| Formula | Symmetry | Case | Method | Result |
|---|---|---|---|---|
| RhIrIn<sub>2</sub> | P4/mmm | - | ML-r2SCAN meta-GGA | largest intraband plasma frequency 5.25 eV |
| Y<sub>2</sub>Pd<sub>12</sub>P<sub>7</sub> | Pbca | - | ML-r2SCAN meta-GGA | Q<sub>LSP</sub> (−ε′/ε″) at 633 nm 0.14 |
| TiW<sub>2</sub>Mn | P4/nmm | - | ML-r2SCAN meta-GGA | imaginary dielectric function ε<sub>2</sub> (interband only) at 1.25 eV 35.8 |
| Sc<sub>3</sub>Ti<sub>3</sub>Si<sub>2</sub>SnN<sub>2</sub> | P4<sub>2</sub>mc | - | ML-r2SCAN meta-GGA | luminous transmittance of a 10 nm thick film 27.0 % |
| Ba<sub>4</sub>Zn<sub>17</sub>Ni<sub>17</sub> | Pmm2 | - | ML-r2SCAN meta-GGA | imaginary dielectric function ε<sub>2</sub> (interband only) at 1.5 eV 24.1 |
| SrInCu | C2/m | - | ML-r2SCAN meta-GGA | reflectivity (450 nm) 51.6 % |
| Sr<sub>6</sub>Cu<sub>3</sub>Mo<sub>5</sub>H<sub>2</sub>O<sub>22</sub> | P2<sub>1</sub> | - | ML-r2SCAN shifted to the HSE06 gap | Abbe value 10.5 |
| NaZnBr<sub>4</sub> | C2/c | - | ML-r2SCAN+U+rVV10 | estimated minimum direct band gap 1.48 eV |
| NaYOSe | R3m | - | ML-r2SCAN meta-GGA | density of states effective mass of holes 2.54 m_0 |
| Cu<sub>2</sub>MgSnSe<sub>3</sub>S | Cm | - | ML-HSEsol | mean atomic volume 22.7 A^3/atom |
| Ni<sub>3</sub>Zn<sub>13</sub> | Amm2 | - | ML-r2SCAN meta-GGA | maximum sphere-projected spin moment 0.34 Bohr magnetons |
| Ho2Fe2IrW4C7 | P-6m2 | - | ML-r2SCAN meta-GGA | imaginary dielectric function ε<sub>2</sub> (interband only) at 2 eV 17.7 |
| ScInGa2CO3 | P-1 | (100) surface | ML-r2SCAN meta-GGA | isotropic surface stress f (tensile positive) 0.39 N/m |
| TmPPt<sub>4</sub> | P-3 | - | ML-r2SCAN meta-GGA | imaginary dielectric function ε<sub>2</sub> (interband only) at 1.25 eV 29.7 |
| AlMo<sub>2</sub>Se<sub>4</sub>S<sub>2</sub> | C2/m | - | ML-r2SCAN+rVV10 | max. phonon frequency 442 1/cm |
| AcFeTcO<sub>6</sub> | P312 | - | ML-r2SCAN shifted to the HSE06 gap | long-wavelength birefringence 0.30 |